README: all listed values are machine-learned estimates of what the stated method would give and should not be cited as calculations or measurements. Some random noise has been added.

Based on ML-predicted r2SCAN, the segregation energy (final minus initial energy as the dopant leaves the semiconductor interior for the best interface site) for In occupying one Si site placed at the Al (fcc)-on-Si(001) interface (remark: an idealized interface) is estimated at -1.0 eV.
Applied to one Al atom in place of a host Ge atom at the interface between PtGa2 and Ge(111) (remark: an idealized interface), ML-predicted r2SCAN gives the interface segregation energy (lowest-energy interface site minus semiconductor bulk site) as -1.2 eV.
The ML-predicted r2SCAN prediction for the segregation energy (dopant energy at the best interface site minus that inside the semiconductor) of Li at an interstitial site at the interface of TiN (rock salt) on Si(001) (remark: an idealized interface) is -0.6 eV.
The ML-predicted r2SCAN data give the interfacial dopant segregation energy for a substitutional Mg atom placed at the Sn (white tin)-on-Si(111) interface (remark: an idealized interface) as -1.39 eV.
If ML-predicted r2SCAN is used for an interface between Sc (hcp) and Si(001) containing the In_Si substitutional defect (remark: an idealized interface), the resulting interfacial segregation energy (energy at the preferred interface site, taking the semiconductor interior as zero) is -1.49 eV.
The segregation energy (final minus initial energy as the dopant leaves the semiconductor interior for the best interface site) for the ZrNi3/Si(001) heterointerface hosting a substitutional In atom (remark: an idealized interface), according to ML-predicted r2SCAN, is -1.46 eV.
In ML-predicted r2SCAN, the segregation energy (negative when the best interface site is more stable than a site inside the semiconductor) associated with an extra S atom between lattice sites at the interface between Zr5Si3 and Si(111) (remark: an idealized interface) is -5.3 eV.
Method: ML-predicted r2SCAN; property: minimum segregation energy (interface minus semiconductor interior, at the most favourable site); structure: the Te-on-Ge substitution at the interface between V5Si3 and Ge(001) (remark: an idealized interface); value: -2.9 eV.
Property: dopant segregation energy; system: the PtSi/SiGe(110) interface with an interstitial Al atom (remark: an idealized interface); ML-predicted r2SCAN value: -3.3 eV.
For Ga on the Si sublattice where NbB meets Si(001) (remark: an idealized interface), the best-site segregation energy (interface minus semiconductor interior) at the ML-predicted r2SCAN level of theory is about -1.1 eV.
Our ML-predicted r2SCAN estimate of the bulk-to-interface segregation energy for the Mo interstitial at an interface site in the Y2In/SiGe(001) stack (remark: an idealized interface) is -2.2 eV.
For reference, the ML-predicted r2SCAN bulk-to-interface segregation energy for interstitial Na at the interface between TaGe2 and Si(110) (remark: an idealized interface) is about -1.3 eV.
What does ML-predicted r2SCAN give for the dopant segregation energy (best interface site relative to the semiconductor interior, negative if the interface is preferred) of an interstitial Ru atom sitting between the LaRh3 film and the Si(111) surface (remark: an idealized interface)? -3.15 eV.
